Estimated by a model fitted to DFT

Formula; Functional; Remark; Interfacial work of separation [J/m²]
film of Ti2Se(100) on PdCoO2(01-12); ML-r2SCAN+rVV10; -; 3.03
Fm-3m Au(100) on Fm-3m PbSe(100); ML-r2SCAN+rVV10; this method failed a lab check: work of separation; 1.13
P63/mmc Ti3AlC2(0001) on Pm-3m NiAl(111); ML-r2SCAN+rVV10; -; 4.29
Ce(111) on CaO(110) (rock salt structure); ML-r2SCAN+rVV10; this method failed a lab check: a work of adhesion's change between two substrates; 1.8
Pnnm PtO2(110) on F-43m GaP(110); ML-r2SCAN+rVV10; -; 2.27
I4/mmm MoSi2(001) on I4/mmm Ca4P2O(001); ML-r2SCAN+rVV10; this method failed a lab check: work of separation; 1.19
film of TlCl(110) on MgF2(110); ML-r2SCAN+rVV10; -; 0.49
film of V5Si3(100) on NaF(100); ML-r2SCAN+rVV10; this method failed a lab check: work of separation; 1.37